Estimates from a network trained on simulations for real and hypothetical materials

Formula & Symmetry & Case & Theory & Remark & Donor level (+/0) below E$_c$ [eV] \\
\hline
CsKSb & Pnma, #62 & K-on-Cs antisite & ML-r²SCAN with HSE06 band edges & further charges may be stable & 1.14 \\
Ge5Si11 & P1 & Ce on Ge's site & ML-DD-RSH-CAM & further charges may be stable & 0.90 \\
CaSiSb$_2$ & I$\bar{4}$2d, #122 & Si self-interstitial & ML-r²SCAN+rVV10 with HSE06 band edges & further charges may be stable & 0.79 \\
V2O5 & Pmmn & Mo on V's site & ML-r²SCAN+rVV10 with HSE06 band edges & further charges may be stable & 0.76 \\
AgSr$_2$InS$_4$ & I$\bar{4}$2m, #121 & substitutional Mn on the In site & ML-r²SCAN+rVV10 with HSE06 band edges & further charges may be stable & 2.27 \\
BaBe$_3$Te$_4$ & P$\bar{4}$3m, #215 & interstitial H & ML-DFT-HSE06 & further charges may be stable & 1.49 \\
Ba$_2$Bi$_2$O$_7$ & Imma, #74 & interstitial H & ML-DFT-HSE06 & further charges may be stable & 0.00 \\
Ca$_2$BeZn$_3$P$_4$ & P2$_1$/m, #11 & P-on-Zn antisite & ML-DFT-HSE06 & further charges may be stable & 0.77 \\